Machine-learning estimates, not calculations

crystal, symmetry, case, functional, result
monoclinic HfO2, P2_1/c, Ba-Cd pair (Ba_Hf–Cd_Hf), ML-HSE, binding energy (positive if they attract) (Ba_Hf(0) + Cd_Hf(-2) → Ba_Hf–Cd_Hf(-2)) 1.33 eV
4H-SiC, P63mc, Te on Si's site next to interstitial C, estimated HSE, binding energy (positive if they attract) (Te_Si(+1) + C_i(0) → Te_Si–C_i(+1)) 1.17 eV